About these data: all values are estimated by a machine-learned model of the named method and are neither calculated nor measured. Some random noise has been added.

What does surrogate r2SCAN+rVV10 give for the relaxed interfacial work of separation of Cu(111) in contact with YF₃(010) (β-YF3 type) across an interface containing a sheet density of 5.4e14 N atoms per cm² (remark: this method failed a lab check: a work of adhesion's change between two substrates)? 0.5 J/m2.
Checked the surrogate r2SCAN meta-GGA relaxed separation work (lower of the values for leaving the impurity on the film or on the substrate) for SrMoO₄(001) (scheelite type) covered first with C impurities at 8.6e14 cm⁻² and then with Ni(111) (remark: not checked against measurements) and got 0.4 J/m2.
The entry for Re(0001) in contact with TiO₂(101) (rutile structure) across an interface containing 3.0 atoms/nm² of Cr (remark: not checked against measurements) records the surrogate r2SCAN meta-GGA work of adhesion (energy per area to part the interface into relaxed surfaces, leaving the impurity where the energy is lower) as 1.7 J/m2.
Within surrogate r2SCAN+rVV10, the relaxed interfacial work of separation for the Co(0001)/Ti-terminated PbTiO₃(100) (tetragonal perovskite type) junction incorporating 1.2e15 atoms/cm² of P (remark: this method failed a lab check: a work of adhesion's change between two substrates) comes to 0.5 J/m2.
[surrogate r2SCAN meta-GGA] The film-substrate work of separation (including relaxation, with the impurity remaining on the surface where it is more stable) for TiAl(101) on Hf-terminated SrHfO₃(010) (orthorhombic perovskite type) with F at an areal density of 10.0 nm^-2 between them (remark: not checked against measurements) is 0.4 J/m2.
For Bi(0001) in contact with Ta₂C(011̄2) (anti-CdI2 type) across an interface containing 6.6e14 S atoms per square centimetre (remark: not checked against measurements), the work of separation after relaxation expected from surrogate r2SCAN meta-GGA is 0.0 J/m2.
[surrogate r2SCAN+rVV10] The interfacial work of separation for Sn(100) deposited over 12.5 S atoms per square nanometre on ReB₂(112̄0) (rhenium diboride type) (remark: this method has passed no lab check, and failed one on pairs that react) is 0.39 J/m2.
For the Cu(001)-on-V₂C(111) (ζ-Fe2N type) interface carrying 6.7 atoms of B per square nanometre (remark: this method has passed no lab check, and failed one on pairs that react), the surrogate r2SCAN+rVV10 work of separation (relaxed, with the impurity staying on whichever surface gives the lower energy) is about 3.7 J/m2.
Note that the surrogate r2SCAN meta-GGA work of separation (relaxed, with the impurity staying on whichever surface gives the lower energy) for La(111) on Al-terminated Ti₃AlC₂(0001) (312 MAX type) with F at a coverage of 1.44 ML where the two meet (remark: not checked against measurements) is 0.2 J/m2.
Applied to the Bi(0001)/GaN(101̄0) (wurtzite type) boundary decorated with Cl at 1.71 monolayer coverage (remark: this method failed its lab check), surrogate r2SCAN+rVV10 gives the work of adhesion (energy per area to part the interface into relaxed surfaces, leaving the impurity where the energy is lower) as about 0.8 J/m2.
Evaluating the relaxed adhesion energy (work per area to split the interface, minimized over which surface keeps the impurity) for a film of Na(110) on OsB₂(110) (ruthenium diboride type) with H at 3.6 atoms per nm² at the interface (remark: this method has passed no lab check, and failed one on pairs that react) with surrogate r2SCAN+rVV10 gives about 1.8 J/m2.
The entry for an overlayer of In(101) on RuSi(110) (caesium chloride type) with 1.3e15 C atoms per square centimetre at the buried interface (remark: not checked against measurements) records the surrogate r2SCAN meta-GGA interfacial work of separation as about 1.1 J/m2.
When Ru(0001) on LiAlO₂(100) (γ-LiAlO2 type) with Si at 13.5 atoms per nm² trapped beneath the film (remark: not checked against measurements) is treated with surrogate r2SCAN meta-GGA, the relaxed separation work (lower of the values for leaving the impurity on the film or on the substrate) is 0.48 J/m2.
With surrogate r2SCAN+rVV10, the relaxed work of separation (impurity left on the energetically preferred surface) for Sn(100) on Li₂O(111) (antifluorite type) with B at a coverage of 1/2 ML trapped beneath the film (remark: this method failed a lab check: a work of adhesion's change between two substrates) is 0.8 J/m2.
Our surrogate r2SCAN+rVV10 estimate of the work of separation (relaxed separated slabs minus the joined interface, per unit area, with the impurity on its preferred side) for the Cu₃Au(111)-on-Al-terminated Ti₂AlN(0001) (211 MAX type) interface carrying O impurities at 5.0e14 cm⁻² (remark: this method has passed no lab check, and failed one on pairs that react) is about 2.4 J/m2.
We consider La(111) on TaC(110) (rock salt type) with S at a coverage of 3/4 ML trapped beneath the film (remark: not checked against measurements), for which the surrogate r2SCAN meta-GGA separation energy per unit area (after relaxation, impurity kept on the side that minimizes the energy) is 3.69 J/m2.
If surrogate r2SCAN meta-GGA is used for the Cd(0001)/SiC(110) (zinc blende structure) interface after the addition of H at 4.4 atoms per nm² (remark: not checked against measurements), the resulting work of separation (relaxed, with the impurity staying on whichever surface gives the lower energy) is 0.7 J/m2.
Q: What is the surrogate r2SCAN meta-GGA relaxed work of separation (cost per unit area of detaching the film, with the impurity on the more favourable face) for the In(101)/HfC(001) (rock salt type) interface with a sheet density of 1.3e15 Al atoms per cm² (remark: not checked against measurements)? A: about 1.1 J/m2.
